## rhombohedral KTmMg₂TeP₆ (#167), temperature: 300
ML-r²SCAN results
Tr(κL)/3 of the isotopically pure material at 300 K (BTE, r2SCAN functional): 3.16 W/m·K

## rhombohedral Y₂SnTe₄ (#166)
ML-r2SCAN+rVV10 results
Tr(κL)/3 of the isotopically pure material at 300 K (BTE, r2SCAN functional): 2.02 W/m·K

## orthorhombic CuSiO₃ (#51), at 300 K
ML-r²SCAN results
isotopically pure κph: 10.6 W/m·K

## SrTiN2 (P4/nmm), at 300 K
ML-r²SCAN results
isotopically pure κph: 10.8 W/m·K